Q: What does ML-r²SCAN+rVV10 with HSE06 band edges give for Fm-3m Pd(100) on R-3m NaLuS2(0001), fit 2 (remark: this method failed a lab check)?
A: The barrier height Φ_Bn is 2.26 eV.

Q: What does ML-r²SCAN+rVV10 give for Tl₂Ag₂TiS₄ (space group P4₂/mcm, No. 132)?
A: The average electron effective mass is 0.91 mₑ.

Task: estimate the ML-r2SCAN result for Hf₅Ga₃ on a diamond(001) substrate.
Answer: γ_int 3.20 J m⁻²

Q: What does ML-r²SCAN+rVV10 with HSE06 band edges give for the RbIO₃(112̄0) (R3m)/KYS₂(101̄1) (R3̄m) heterointerface?
A: The hole barrier from RbIO₃ into KYS₂ is -1.43 eV.

Task: estimate the ML-r2SCAN result for Zn₄Ga₈Co₃Ir₉ (110) (space group P4/mmm, No. 123).
Answer: E_vac − E_F 4.91 eV

Task: estimate the ML-r²SCAN+rVV10 result for P63/mmc Ta4AlC3(0001) on R-3 NaBiO3(0001) (remark: this method failed a lab check).
Answer: work of separation per unit area 5.78 J m⁻²

Q: What does ML-r2SCAN give for Sr and Hf on each other's sites in SrHfO3 (space group Pnma) (charge: 0)?
A: The swap energy ΔE_swap for two nearby atoms is 4.15 eV.

Task: estimate the ML-r2SCAN result for Ba₄InTaO₈ (space group Cmmm, No. 65).
Answer: ε(0) 24.0

Task: estimate the ML-HSEsol result for Rb₂In₄Se₇ (space group P31c, No. 159).
Answer: estimated electronic band gap 1.85 eV

Task: estimate the ML-r²SCAN+rVV10 result for Sr₂SiS₄ (space group P2₁, No. 4) (temperature: 300).
Answer: isotope-pure κ_ph at T = 300 K, averaged over directions (BTE, r2SCAN) 0.76 W/m·K

Q: What does ML-r²SCAN+D4 give for the (10-2) surface of SnS2 (space group P21/c)?
A: The valence band maximum below the vacuum level is 6.58 eV.

Q: What does ML-r²SCAN+rVV10 give for TaPSe (space group Immm, No. 71)?
A: The formation enthalpy is -0.73 eV/atom.